Estimates for ideal, clean interfaces

zirconium disilicide (010) grown on InGaAs2 (001) [zincblende (100)] was studied in ML-estimated r²SCAN+rVV10 (remark: this method failed a lab check: work of separation), where its work of separation equals 2.11 J/m².

P4132 Mo3Al2C(110) on I4/mmm TiAl3(001) was studied in ML-estimated r²SCAN+rVV10, where its work of separation equals 3.67 J/m².

lanthanum oxytelluride (103) grown on copper indium diselenide (110) was studied in ML-estimated r²SCAN+rVV10, where its work of separation equals 0.57 J/m².

Within ML-estimated r²SCAN+rVV10, P63/mmc C(0001) on Aem2 Ta3S2(010) is found to have a work of separation of 0.34 J/m².

aluminum (001) on a zinc metatitanate (0001) substrate was studied in ML-estimated r²SCAN+rVV10 (remark: this method failed a lab check: a work of adhesion's change between two substrates), where its work of separation equals 1.06 J/m².

silver (111) grown on potassium sulfide (110) was studied in ML-estimated r²SCAN+rVV10 (remark: this method failed a lab check: work of separation), where its work of separation equals 0.6 J/m².

ZrNi3 (10-11) grown on Pd7Se4 (110) was studied in ML-estimated r²SCAN+rVV10, where its work of separation equals 3.73 J/m².

Within ML-estimated r²SCAN+rVV10, lutetium monosulfide (100) grown on Ni2In3 (0001) is found to have a work of separation of 1.54 J/m².

F-43m BN(110) on Fm-3m BaF2(110) was studied in ML-estimated r²SCAN+rVV10, where its work of separation equals 0.8 J/m².

Within ML-estimated r²SCAN+rVV10, Bi2GeO5 (110) grown on AlInN2 (010) [wurtzite (10-10)] is found to have a work of separation of 1.94 J/m².

F-43m ScPtSb(110) on Pm-3m KHgF3(110) was studied in ML-estimated r²SCAN+rVV10, where its work of separation equals 2.66 J/m².

Within ML-estimated r²SCAN+rVV10, V3B2 (100) grown on Ti3InN (100) is found to have a work of separation of 4.89 J/m².

Within ML-estimated r²SCAN+rVV10, palladium (001) on a dinickel boride (101) substrate (remark: this method has passed no lab check, and failed one on pairs that react) is found to have a work of separation of 3.94 J/m².

ruthenium aluminide (110) on a gallium nitride (11−20) substrate was studied in ML-estimated r²SCAN+rVV10 (remark: this method failed its lab check), where its work of separation equals 2.36 J/m².

Within ML-estimated r²SCAN+rVV10, LiAlSi (100) grown on Cu2CdSiTe4 (001) is found to have a work of separation of 1.56 J/m².

Nb3Pt (110) grown on yttrium oxyfluoride (0001) was studied in ML-estimated r²SCAN+rVV10 (remark: this method failed a lab check: work of separation), where its work of separation equals 0.79 J/m².